NaAlH4 (Imma) by ML-r2SCAN -> estimated direct band gap 4.79 eV
P<sub>12</sub>H<sub>12</sub>Cu<sub>2</sub>N<sub>8</sub> (P2<sub>1</sub>/c) by ML-r2SCAN+rVV10 -> estimated direct band gap 1.72 eV
InTbTe<sub>2</sub> (P6<sub>3</sub>/mmc) by ML-HSE06 (remark: 4f levels left out) -> estimated direct band gap 1.52 eV
AlCrP<sub>2</sub>O<sub>8</sub> (R3) by ML-HSE06 -> estimated direct band gap 4.96 eV
Zn<sub>5</sub>Si<sub>2</sub>N<sub>6</sub> (C222) by ML-HSE06 -> estimated direct band gap 3.07 eV
ordered SnSe<sub>0.8</sub>Te<sub>0.2</sub> (Cmcm) by ML-HSE06+D3 -> estimated direct band gap 0.39 eV
Co2CdAgF8 (#65) by ML-r2SCAN+U -> estimated direct band gap 0.30 eV
Ga<sub>2</sub>RaSe<sub>2</sub> (Pnma) by ML-r2SCAN -> estimated direct band gap 1.26 eV
Fr2NaNpCl6 (Fm-3m) by ML-r2SCAN+U+rVV10 -> estimated direct band gap 2.65 eV
Ta<sub>3</sub>TeI<sub>3</sub>Br<sub>4</sub> (P3m1) by ML-rev-vdW-DF2 -> estimated direct band gap 0.71 eV
RbAgF<sub>6</sub> (P-1) by ML-r2SCANh -> estimated direct band gap 2.68 eV
RbKOHBr (P2<sub>1</sub>/m) by ML-HSE06 -> estimated direct band gap 5.05 eV
Gd<sub>3</sub>As<sub>2</sub>O<sub>8</sub> (Cm) by ML-HSE06 -> estimated direct band gap 3.80 eV
Mo<sub>2</sub>LuNaO<sub>8</sub> (P-1) by ML-r2SCAN -> estimated direct band gap 3.65 eV
CaMg3Se6O16 (C222) by ML-HSE06 -> estimated direct band gap 5.17 eV
InCrSe3 (Pnma) by ML-r2SCAN -> estimated direct band gap 1.37 eV
InKSb<sub>3</sub>P (P2<sub>1</sub>/m) by ML-r2SCAN+rVV10 -> estimated direct band gap 0.73 eV
Ni<sub>3</sub>Cu<sub>6</sub>Sr<sub>3</sub>Se<sub>4</sub>O<sub>8</sub> (P321) by ML-HSE06 -> estimated direct band gap 1.50 eV
CaCs<sub>5</sub>O<sub>4</sub> (Pbca) by ML-r2SCAN+U -> estimated direct band gap 0.54 eV
SnSrS<sub>2</sub> (P4/ncc) by ML-r2SCAN+rVV10 -> estimated direct band gap 0.78 eV
GaCd<sub>2</sub>AgTe<sub>4</sub> (I-42m) by ML-HSE06+D3 -> estimated direct band gap 1.47 eV
InSe<sub>2</sub>H (Pna2<sub>1</sub>) by ML-r2SCAN -> estimated direct band gap 1.71 eV
ErSeF (P4/nmm) by ML-HSE06 (remark: 4f levels left out) -> estimated direct band gap 1.89 eV
Rb2BeGeTe4 (C2) by ML-r2SCAN+rVV10 -> estimated direct band gap 1.14 eV
Be<sub>2</sub>NOF<sub>5</sub> (P3) by ML-HSE06 -> estimated direct band gap 4.75 eV
Ra2Ca3PuSnO10 (P21) by ML-r2SCAN+U -> estimated direct band gap 1.60 eV
Al<sub>2</sub>RaSe<sub>2</sub>S<sub>2</sub> (Cccm) by ML-HSE06 -> estimated direct band gap 4.38 eV
Gd2Y7NiMoO13 (P-1) by ML-r2SCAN -> estimated direct band gap 0.81 eV
Zr<sub>4</sub>K<sub>4</sub>O<sub>11</sub> (Pm) by ML-HSE06 -> estimated direct band gap 4.65 eV
Li3Mn2Al3O8 (R-3m) by ML-r2SCAN+U -> estimated direct band gap 3.13 eV
TlBrF<sub>2</sub> (P2<sub>1</sub>/c) by ML-HSE06 -> estimated direct band gap 2.41 eV
SrScBO4 (P21/m) by ML-HSE06 -> estimated direct band gap 5.70 eV